# Learned estimates of DFT results for possibly hypothetical materials

ML-r²SCAN with HSE06's shift run on SiNbON glass (25.4 at.% Si, 12.5 at.% Nb, 21.7 at.% O and 40.3 at.% N) (remark: a learned potential made the glass; this method failed a lab check) finished: estimated Tauc gap = 3.2 eV
ML-r²SCAN+rVV10 with HSE06 band edges run on hexagonal MoSe2(0001)/orthorhombic LaYO3(100) junction finished: valence offset (film less substrate) = 1.2 eV
ML-r²SCAN run on Nb2Fe6C [Pmmm], (201) surface finished: work function = 4.4 eV
ML-HSE run on Ag4MgCd(AsO4)4·4H2O [P-1] finished: estimated band gap = 2.8 eV
ML-r²SCAN+rVV10 run on half-Heusler YNiSb(110) covered by trigonal Co2AlSi2(0001) (remark: this method failed a lab check) finished: work of separation = 2.3 J/m²
ML-r²SCAN run on Sr4IrO6 [R-3c] finished: electron effective mass = 5 m_e
ML-r²SCAN run on stack with a mixed oxide of silver (75%) and titanium (25%) between amorphous SiO2 and amorphous HfO2 (remark: a learned potential made the glass; this method failed a lab check; the HfO2 is largely crystalline) finished: threshold shift = -0.86 V
ML-HSE run on ZnFe3AuI4Cl8 [P1] finished: estimated band gap = 1.9 eV